Surrogate-model predictions

With ML-predicted hybrid DFT (HSE06), we obtain for S migration by the vacancy mechanism in Y2O3 (Ia-3) (bixbyite, on O's site, paired with a vacancy of O, charge 0) a migration barrier of 2.52 eV.
Calculations on migration of the Re interstitial in β-silicon nitride (singly positive) with estimated DFT (r2SCAN) yield a migration barrier of 0.83 eV.
Calculations on migration of the Mn interstitial in 3C-silicon carbide (net charge 0) with surrogate DFT (r2SCAN) yield a migration barrier of 2.39 eV.
Calculations on v_O-mediated C_O diffusion in α-quartz germanium dioxide (doubly positive) with surrogate hybrid DFT (HSE06) yield a migration barrier of 2.85 eV.
With ML-estimated hybrid DFT (HSE06), we obtain for migration of the Ga interstitial in aluminum nitride (AlN) (singly negative) a migration barrier of 1.33 eV.
With ML-estimated DFT (r2SCAN), we obtain for v_Ta-mediated Au_Ta diffusion in rock-salt tantalum carbide a migration barrier of 4.81 eV.
With ML-hybrid DFT (HSE06), we obtain for migration of the Ar interstitial in gallium antimonide (GaSb) (net charge 0) a migration barrier of 1.01 eV.
Calculations on v_Si-mediated Co_Si diffusion in silicon (Si) (singly positive) with estimated hybrid DFT (HSE06) yield a migration barrier of 1.44 eV.
Calculations on v_Si-mediated Ni_Si diffusion in fluorite-type cobalt disilicide with ML-estimated DFT (r2SCAN) yield a migration barrier of 1.69 eV.
Calculations on Ru migration by the interstitial mechanism in LiTaO3 (R3c) (rhombohedral, charge +2) with ML-predicted hybrid DFT (HSE06) yield a migration barrier of 2.42 eV.
Calculations on v_Zr-mediated Mg_Zr diffusion in tetragonal zirconia (net charge -6) with ML-predicted DFT (r2SCAN) yield a migration barrier of 2.68 eV.
Calculations on v_Sc-mediated W_Sc diffusion in bixbyite scandium oxide (doubly negative) with ML-predicted hybrid DFT (HSE06) yield a migration barrier of 3.24 eV.
Calculations on migration of the F interstitial in cadmium telluride (CdTe) (singly positive) with ML-predicted DFT (r2SCAN) yield a migration barrier of 0.73 eV.
With estimated DFT (r2SCAN), we obtain for v_In-mediated Al_In diffusion in indium phosphide (InP) (triply negative) a migration barrier of 2.24 eV.
With surrogate DFT (r2SCAN), we obtain for migration of the Nb interstitial in hexagonal lanthanum oxide (triply positive) a migration barrier of 1.78 eV.
With ML-estimated DFT (r2SCAN), we obtain for migration of the Si interstitial in zinc telluride (ZnTe) (doubly positive) a migration barrier of 0.7 eV.